Pt2Si(112) [I4/mmm] grown on MgI2(0001) [P-3m1] by ML-r2SCAN+rVV10 (remark: this method failed a lab check) => ideal work of separation 0.35 J/m2
I4/mmm TaNi2(110) on Ia-3 Lu2O3(110) by ML-r2SCAN+rVV10 (remark: this method failed a lab check) => ideal work of separation 2.00 J/m2
Sc2C(0001) [P-3m1] grown on FePd(101) [P4/mmm] by ML-r2SCAN+rVV10 (remark: this method failed a lab check) => ideal work of separation 3.53 J/m2
I-42d AgGaTe2(110) on Fd-3m La2Sn2O7(100) by ML-r2SCAN+rVV10 (remark: this method failed a lab check) => ideal work of separation 1.11 J/m2
HoTl(111) [Pm-3m] grown on AlF3(01-12) [R-3c] by ML-r2SCAN+rVV10 (remark: this method failed a lab check) => ideal work of separation 0.90 J/m2
F-43m GaP(110) on P4/nmm InBi(102) by ML-r2SCAN+rVV10 (remark: this method failed a lab check) => ideal work of separation 0.64 J/m2
TaN(11-20) [P-62m] grown on Ag2SeO4(001) [Fddd] by ML-r2SCAN+rVV10 (remark: this method failed a lab check) => ideal work of separation 1.14 J/m2
Ta3Al2C(110) [P4132] grown on Ca3SnO(110) [Pm-3m] by ML-r2SCAN+rVV10 (remark: this method failed a lab check) => ideal work of separation 1.74 J/m2
CoSi2(111) [Fm-3m] grown on Ru(0001) [P63/mmc], lattice match 4 by ML-r2SCAN+rVV10 (remark: this method failed a lab check) => ideal work of separation 4.30 J/m2
LaAlO3(110) [Pm-3m] grown on WSi2(110) [I4/mmm], lattice match 4 by ML-r2SCAN+rVV10 (remark: this method failed a lab check) => ideal work of separation 1.71 J/m2
Cmcm YSi(010) on Fd-3m NdPt2(110) by ML-r2SCAN+rVV10 (remark: this method failed a lab check) => ideal work of separation 2.88 J/m2
RbSmSe2(0001) [R-3m] grown on SrAgP(0001) [P63/mmc], lattice match 2 by ML-r2SCAN+rVV10 (remark: this method failed a lab check) => ideal work of separation 0.83 J/m2